AgRhP3 (C2/m), (111) surface
functional: ML-DFT-r2SCAN
direction-averaged surface stress (tensile positive): 0.51 N/m

SiTe₂S₆ (C2/m), (10-1) surface plane
functional: ML-r2SCAN+rVV10
direction-averaged surface stress (tensile positive): 0.09 N/m

Mo₂NiGa₂ (Immm), (011) surface plane
functional: ML-DFT-r2SCAN
direction-averaged surface stress (tensile positive): 2.31 N/m

SrGd₂S₂Br₁₄F₂ (P1), (100) surface plane
functional: ML-r2SCAN+rVV10
direction-averaged surface stress (tensile positive): 0.13 N/m

Zr4CAs3 (R-3m), (01-18) surface
functional: ML-DFT-r2SCAN
direction-averaged surface stress (tensile positive): 1.85 N/m

Cu(S2)(As2S6) (Cmce), (001) surface
functional: ML-r2SCAN+rVV10
direction-averaged surface stress (tensile positive): 0.01 N/m

Hf₅S₄ (I4/m), (001) surface plane
functional: ML-DFT-r2SCAN
direction-averaged surface stress (tensile positive): 0.39 N/m

RbSi3BO8 (C2), (31-1) surface
functional: ML-DFT-r2SCAN
direction-averaged surface stress (tensile positive): 0.46 N/m